Surrogate-model predictions

## tetragonal Cr5B3(101) on top of orthorhombic CrB4(101)
ML-estimated r2SCAN+rVV10 results
interfacial work of separation: 4.74 J/m2

## Fm-3m Co2MnGe(100) on R-3m Ba3V2O8(01-12)
ML-estimated r2SCAN+rVV10 results
remark: this method failed a lab check: work of separation
interfacial work of separation: 1.17 J/m2

## orthorhombic Ir3Si4(100) on top of rhombohedral Ni3Se2(10-11)
ML-estimated r2SCAN+rVV10 results
interfacial work of separation: 1.75 J/m2

## Pm-3m ErMg(110) on Immm K2PtS2(011)
ML-estimated r2SCAN+rVV10 results
remark: this method failed a lab check: work of separation
interfacial work of separation: 0.77 J/m2